Machine-learning estimates for possibly hypothetical materials.

formula & symmetry & case & theory & ionization potential (IP) [eV] \\
\hline
rhombohedral PaLiCS & No. 166 & (11-20) surface, from the bulk band edges & ML-DFT-HSE06 & 4.01 \\
YHf3N5 & P63/mmc & (11-20) surface, from the bulk band edges & ML-DFT-r2SCAN & 3.65 \\
tetragonal Pt2AgAc5Ca2O12 & No. 127 & (221) surface, from the bulk band edges & ML-DFT-r2SCAN & 3.89 \\
Rb4NiI6 & R-3c & (01-12) surface, from the bulk band edges & ML-DFT-HSE06 & 5.43 \\
orthorhombic Rb4SeS5 & No. 26 & (010) surface, from the bulk band edges & ML-DFT-HSE06 & 4.14 \\
cubic RbSbO3 & No. 201 & (100) surface, from the bulk band edges & ML-DFT-HSE06 & 6.03 \\
orthorhombic SnCu3Li7Na4Te9 & No. 20 & (011) surface, from the bulk band edges & ML-DFT-HSE06 & 4.83 \\
rhombohedral B6N & No. 166 & (01-12) surface, from the bulk band edges & ML-DFT-HSE06 & 6.16 \\
ZnIn4As4S & R3m & (0001) surface, from the bulk band edges & ML-DFT-HSE06 & 5.06 \\
orthorhombic SnInCaLi2KF12 & No. 25 & (001) surface, from the bulk band edges & ML-DFT-HSE06 & 9.24 \\
orthorhombic Ni2ScLa3Br3ClO6 & No. 66 & (131) surface, from the bulk band edges & ML-r2SCAN+U & 6.07 \\
triclinic Cu4P3Se4 & No. 2 & (011) surface, from the bulk band edges & ML-DFT-HSE06 & 5.50 \\